# Surrogate-model predictions (not simulated directly)

[ML-HSE06+SOC] Al0.5In0.5Sb/Al0.75In0.25Sb on In0.4375Al0.5625As(001) (remark: this method failed a lab check): VBM of the first layer relative to the second layer = 0.18 eV
[ML-HSE06+SOC] In0.5625Al0.125Ga0.3125As/Al0.8125In0.1875As on InP(110) (remark: this method failed a lab check): VBM of the first layer relative to the second layer = 0.29 eV
[ML-HSE06+SOC] Ge0.5Si0.5/Ge on AlP(001) (remark: this method failed a lab check): VBM of the first layer relative to the second layer = -0.56 eV
[ML-HSE06+SOC] Ga0.875Al0.125Sb/In0.625Ga0.375P0.5Sb0.5 on MgS0.3125Te0.6875(001) (remark: this method failed a lab check): VBM of the first layer relative to the second layer = 0.27 eV
[ML-HSE06+SOC] Ga0.5625Al0.4375Sb/InP on InP(001) (remark: this method failed a lab check): VBM of the first layer relative to the second layer = 1.12 eV
[ML-HSE06+SOC] In0.375Ga0.625As/Si0.875Ge0.125 on AlP(110) (remark: this method failed a lab check): VBM of the first layer relative to the second layer = 0.55 eV
[ML-HSE06+SOC] Ga0.875Al0.125As/Ga0.6875In0.3125As on InP(001) (remark: this method failed a lab check): VBM of the first layer relative to the second layer = 0.03 eV
[ML-HSE06+SOC] Ga0.125In0.875Sb/In0.375Al0.1875Ga0.4375Sb on In0.55Ga0.45As(110) (remark: this method failed a lab check): VBM of the first layer relative to the second layer = 0.26 eV
[ML-HSE06+SOC] In0.4375Al0.375Ga0.1875As/Al0.875Ga0.125As on InP(001) (remark: this method failed a lab check): VBM of the first layer relative to the second layer = 0.12 eV
[ML-HSE06+SOC] Ge0.875Si0.125/Ge0.84375Si0.15625 on GaAs(110) (remark: this method failed a lab check): VBM of the first layer relative to the second layer = 0.02 eV
[ML-HSE06+SOC] GaN/In0.3125Al0.1875Ga0.5N on AlN(0001) (remark: this method failed a lab check): VBM of the first layer relative to the second layer = -0.28 eV
[ML-HSE06+SOC] Si0.875Ge0.03125Sn0.09375/Ge0.21875Si0.78125 on Ge(001) (remark: this method failed a lab check): VBM of the first layer relative to the second layer = 0.00 eV
[ML-HSE06+SOC] MgS/AlP0.3125As0.6875 on GaAs(110) (remark: this method failed a lab check): VBM of the first layer relative to the second layer = -2.17 eV
[ML-HSE06+SOC] In0.125Al0.625Ga0.25N/Ga0.4375Al0.5625N on GaN(0001) (remark: this method failed a lab check): VBM of the first layer relative to the second layer = 0.06 eV
[ML-HSE06+SOC] Al0.25In0.75As/GaAs on InAs0.375Sb0.625(001) (remark: this method failed a lab check): VBM of the first layer relative to the second layer = -0.37 eV
[ML-HSE06+SOC] In0.75Al0.25P/AlSb on GaAs(001) (remark: this method failed a lab check): VBM of the first layer relative to the second layer = -1.22 eV
[ML-HSE06+SOC] InAs/AlSb0.8125P0.1875 on InAs(001) (remark: this method failed a lab check): VBM of the first layer relative to the second layer = -0.12 eV
[ML-HSE06+SOC] AlP0.75As0.25/Al0.625Ga0.375As0.75P0.25 on AlAs0.9375P0.0625(001) (remark: this method failed a lab check): VBM of the first layer relative to the second layer = -0.38 eV
[ML-HSE06+SOC] InAs/In0.3125Al0.6875As0.5Sb0.5 on GaAs(001) (remark: this method failed a lab check): VBM of the first layer relative to the second layer = -0.15 eV
[ML-HSE06+SOC] In0.8125Ga0.1875P0.625Sb0.375/AlSb0.8125As0.1875 on GaAs0.125Sb0.875(001) (remark: this method failed a lab check): VBM of the first layer relative to the second layer = 0.07 eV
[ML-HSE06+SOC] In0.1875Ga0.8125As/In0.375Al0.625As on AlAs(001) (remark: this method failed a lab check): VBM of the first layer relative to the second layer = 0.27 eV
[ML-HSE06+SOC] In0.8125Al0.1875As0.625P0.375/Al0.9375In0.0625As on GaAs(001) (remark: this method failed a lab check): VBM of the first layer relative to the second layer = 0.44 eV
[ML-HSE06+SOC] Ge0.65625Si0.34375/Ge0.875Si0.125 on Si(001) (remark: this method failed a lab check): VBM of the first layer relative to the second layer = -0.23 eV
[ML-HSE06+SOC] Al0.0625In0.9375As/Al0.875Ga0.125As0.0625Sb0.9375 on InAs(001) (remark: this method failed a lab check): VBM of the first layer relative to the second layer = -0.26 eV